Machine-learning estimates for possibly hypothetical materials:

Compound & Symmetry & Theory & Remark & Predicted bandgap energy [eV] \\
\hline
LaAs2IrPt & Pmn21 & ML-r2SCAN meta-GGA & - & 0.0 \\
CsCuGaAt5 & C2/c & ML-r²SCAN+rVV10 & - & 0.9 \\
zirconium tantalum aluminum arsenide ZrTa2Al2As2 & R-3m & ML-r2SCAN meta-GGA & - & 0.0 \\
GaIn5V4SiC2 & R-3 & ML-r2SCAN meta-GGA & - & 0.0 \\
intermetallic Ca2Ni17 & Fd-3m & ML-r2SCAN meta-GGA & - & 0.0 \\
Ru6FeGa3ScMg & Imm2 & ML-r2SCAN meta-GGA & - & 0.0 \\
strontium thulium rhodium oxide SrTmRh3O7 & P4/mmm & ML-r2SCAN meta-GGA & 4f levels left out & 0.0 \\
gold silver silicide AuAg2Si2 & I4/mmm & ML-r2SCAN meta-GGA & - & 0.0 \\